Compound & Space group & Theory & Spacing of the two lowest conduction bands in the spin channel of the CBM [eV] \\
\hline
BaCo2(P2O7)2 & P-1, no. 2 & ML-r2SCAN+U & 0.04 \\
K6Li2Nd3Pu4ScO18 & P-1 & ML-r2SCAN & 0.03 \\
MnTl2Se4 & I-42m & ML-r2SCAN+rVV10 & 0.81 \\
Fr9Rb6Cr5F30 & P1, no. 1 & ML-r2SCAN+U & 0.07 \\